Estimated by a model fitted to DFT

surrogate HSE06 hybrid DFT run on monoclinic HfO2 (P21/c), Li on Hf's site next to interstitial Mn (remark: shallow levels aren't counted) finished: (0/-) level relative to the valence band maximum = 2.96 eV
ML-estimated HSE06 hybrid DFT run on InGaAs2 (P-4m2), Au migration by the interstitial mechanism, ordered zinc-blende, charge -1 finished: migration barrier = 0.58 eV
ML-estimated HSE06 hybrid DFT run on silicon (Si), complex formed by an interstitial hydrogen atom and an interstitial vanadium atom (remark: shallow levels aren't counted) finished: (+/0) level relative to the valence band maximum = 0.65 eV
estimated HSE06 hybrid DFT run on gallium antimonide (GaSb), complex formed by lithium replacing gallium and an interstitial sodium atom finished: E_b (neutral pair from neutral constituents, positive = bound) = 1.39 eV